Machine-learning estimates (not calculations)

Ba2Ca(LaO3)2 (C2/m, No. 12) by ML-r2SCAN meta-GGA => CBM effective mass 0.7 m_0
RbZn2AsH2 (Cmcm, No. 63) by ML-r2SCAN meta-GGA => CBM effective mass 0.3 m_0
Li2Cd(CeO3)2 (R-3, No. 148) by ML-r2SCAN meta-GGA => CBM effective mass 35 m_0
ZnV2O6 (C2) by ML-r2SCAN meta-GGA => CBM effective mass 4 m_0
RbKCdF4 (P2_1/m, No. 11) by ML-r2SCAN+rVV10 => CBM effective mass 0.6 m_0
CsSnF5 (C2/c, No. 15) by ML-r2SCAN meta-GGA => CBM effective mass 0.7 m_0
Ta2Nb7Sn6O29 (P-3) by ML-r2SCAN meta-GGA => CBM effective mass 4 m_0
K2ZrMo3O12 (C2/c, No. 15) by ML-r2SCAN meta-GGA => CBM effective mass 4 m_0
C9H8ClNO3 (P-1, No. 2) by ML-r2SCAN+rVV10 => CBM effective mass 6 m_0
Cs2Cu2ThTe4 (C2/m, No. 12) by ML-r2SCAN+rVV10 => CBM effective mass 0.6 m_0
RbAuCeS3 (Cmcm, No. 63) by ML-r2SCAN meta-GGA => CBM effective mass 35 m_0
LaGa5Hg2Te4S2 (P-1, No. 2) by ML-r2SCAN+rVV10 => CBM effective mass 0.3 m_0